Rough figures, taken from calculations and perturbed at random

| Compound | Symmetry | Case | Method | Result |
|---|---|---|---|---|
| o-HfO$_{2}$ | Pca2$_{1}$ | substitutional silicon impurity at the hafnium site adjacent to a substitutional titanium impurity at the hafnium site | approximate hybrid DFT (HSE06) | association energy (Si$_\text{Hf}^{2-}$ + Ti$_\text{Hf}^{-}$ -> (Si$_\text{Hf}$–Ti$_\text{Hf}$)$^{3-}$, energy cost of separating the pair) -0.39 eV |
| 4H-SiC | - | substitutional magnesium impurity at the silicon site adjacent to a substitutional scandium impurity at the silicon site | approximate hybrid DFT (HSE06) | association energy (neutral pair from neutral constituents, energy cost of separating the pair) 0.06 eV |